Estimates for ideal, clean interfaces

film of tetragonal ZrO$_2$(001) on BaNiF$_6$(10$\bar{1}$0) by estimated r2SCAN+rVV10 → work of separation 0.6 J/m²
film of VIr$_3$(111) on ZrMo$_2$(111) by estimated r2SCAN+rVV10 → work of separation 5.9 J/m²
film of Cu$_3$Al(100) on TlAgTe(001) by estimated r2SCAN+rVV10 (remark: this method failed a lab check: work of separation) → work of separation 1.2 J/m²
P63/mmc Zr(10-11) on I4/mcm Ta2B(001) by estimated r2SCAN+rVV10 → work of separation 4.3 J/m²
film of NiB(010) on Mo$_3$B$_2$(201) by estimated r2SCAN+rVV10 → work of separation 3.7 J/m²
film of NdRhO$_3$(001) on SrSnO$_3$(001) by estimated r2SCAN+rVV10 → work of separation 3.1 J/m²
film of YPO$_4$(100) on SrF$_2$(111) by estimated r2SCAN+rVV10 → work of separation 1 J/m²
film of Li$_2$PdO$_2$(011) on TiO$_2$(110) (P4$_2$/mnm) by estimated r2SCAN+rVV10 → work of separation 0.6 J/m²
film of Mn$_2$Au(001) on SiSe$_2$(010) by estimated r2SCAN+rVV10 (remark: this method failed a lab check: work of separation) → work of separation 1.3 J/m²
film of VIr$_3$(111) on La$_4$Ti$_3$O$_{12}$(01$\bar{1}$2) by estimated r2SCAN+rVV10 (remark: this method failed a lab check: work of separation) → work of separation 1.8 J/m²
film of Al(110) on ZnPdF$_6$(01$\bar{1}$2) by estimated r2SCAN+rVV10 (remark: this method failed a lab check: work of separation) → work of separation 4.8 J/m²
film of TaS$_3$(10$\bar{1}$) on FeCo(110) by estimated r2SCAN+rVV10 → work of separation 1.7 J/m²